Surrogate-model predictions

{"compound": "carbon (110) (diamond type) with a silver (001) overlayer", "method": "ML-estimated r²SCAN+rVV10", "remark": "this method failed its lab check", "ideal work of separation [J/m²]": 2.04}
{"compound": "germanium (100) deposited on barium calcium tungstate (112)", "method": "ML-estimated r²SCAN+rVV10", "ideal work of separation [J/m²]": 1.33}
{"compound": "Ti3O (0001) deposited on lithium phosphide (10-10)", "method": "ML-estimated r²SCAN+rVV10", "remark": "this method failed a lab check: work of separation", "ideal work of separation [J/m²]": 1.66}
{"compound": "Pm-3m PrCd(110) on I4/mcm Hf2Ge(112)", "method": "ML-estimated r²SCAN+rVV10", "ideal work of separation [J/m²]": 2.5}
{"compound": "β-Co (110) deposited on strontium nitride iodide (0001)", "method": "ML-estimated r²SCAN+rVV10", "remark": "this method failed a lab check: work of separation", "ideal work of separation [J/m²]": 0.53}
{"compound": "nickel subsulfide (21-31) deposited on nickel arsenide (10-10)", "method": "ML-estimated r²SCAN+rVV10", "ideal work of separation [J/m²]": 1}
{"compound": "AuZn (100) deposited on calcium bromide (100)", "method": "ML-estimated r²SCAN+rVV10", "remark": "this method failed a lab check: work of separation", "ideal work of separation [J/m²]": 0.38}
{"compound": "zirconia (001) (tetragonal zirconia type) with an antimony (0001) overlayer", "method": "ML-estimated r²SCAN+rVV10", "remark": "this method failed a lab check: a work of adhesion's change between two substrates", "ideal work of separation [J/m²]": 0.35}